## Mo4 O16 Rb4 Th1 (space group C2/c, monoclinic)
ML-r²SCAN results
energy of formation: -2.50 eV per atom

## scheelite-type CaWO4(001) covered by Re(0001)
ML-r2SCAN+rVV10 with HSE06 band edges results
electron barrier: 1.38 eV